Surrogate-model predictions

When BaPdRa (space group I41md) is calculated with ML-r²SCAN+rVV10, the highest plasma frequency is 2.0 eV.